Estimated by a model fitted to DFT

When Bi on Ge's site next to Te on Ge's site in diamond-cubic Ge is calculated with ML-predicted HSE06 (remark: shallow levels aren't counted), the +3/+1 transition level relative to the CBM (downward) is 0.51 eV.
We ran ML-predicted HSE06 on As on Si's site next to Be on Si's site in Si-I and found that its binding energy (positive if they attract) (Fermi level at the conduction band's bottom) is 1.12 eV.